Surrogate-model predictions

At the ML-estimated HSE06 level, Zr_i diffusion in orthorhombic Si2N2O [Cmc2_1, orthorhombic] (net charge +4) shows a migration barrier of 1.55 eV.
At the estimated r2SCAN level, Ti_i diffusion in rhombohedral YOF [R-3m, rhombohedral] (net charge +4) shows a migration barrier of 2.19 eV.